Rough figures, taken from calculations and perturbed at random

Formula & Symmetry & Case & Functional & Remark & Result \\
\hline
ZB InP & - & nearest-neighbor pair of P substituting for In and Be in place of one In atom & approximate HSE06 & - & binding energy in the neutral charge state 1.82 eV \\
α-Al2O3 & - & silicon substituting for aluminum beside germanium substituting for aluminum & approximate HSE06 & - & binding energy with the Fermi level at mid-gap -0.08 eV \\
h-BN & - & C on B's site next to C on B's site & approximate HSE06 & - & ε(+2/+1) − E_V 2.16 eV \\
HfSiO4 & I41/amd & single Si atom replacing Hf and a vacancy on the Hf sublattice side by side & approximate HSE06 & the host may rearrange around Si_Hf–v_Hf(+3); the host may rearrange around Si_Hf–v_Hf(+2) & thermodynamic +3/+2 level above the valence band 0.68 eV \\